Estimates, from a fitted model

Columns: ML-estimated mean atomic volume [Å^3]; ML-estimated enthalpy of formation from the elements [eV/atom]
Cu13Pb9 | 18.26 0.09
AgPNO3H3 | 10.66 -1.16
AgAsSe2.7S0.3F6 | 17.87 -1.44
Na2Gd2MgGe4O12F2 | 13.03 -2.67
La2ZrO5 | 15.59 -3.83
AgIn0.04Al0.96Se2 | 24.1 -0.72
Hg2FeC4I2O4 (Fdd2, #43) | 22.9 -0.55
Rb4W5O17 | 15.46 -2.29
ZnNb2O2F8 | 13.66 -3.06
NaGe2PH3Br3O4 | 19.03 -1.24
Na12MnI2H24O6 | 13.27 -0.79
NaCa10BeSi4N13 | 13.67 -1.30
WV2O7 | 12.80 -2.34
V2Cu3 (I4/mmm) | 12.60 0.08
CaNa2Ti2Si4O14 | 11.83 -3.10
Ba5C4O | 26.3 -0.72